# Output of a DFT surrogate for real and hypothetical materials (not first-principles results)

Task: estimate the ML-r²SCAN result for Os₃Ru₃Ta₃W₇ (Cmm2, #35).
Answer: compression modulus 316 GPa

Task: estimate the ML-r²SCAN result for Ge₁₃Ti₃ (Amm2, #38).
Answer: estimated electronic band gap 0.0 eV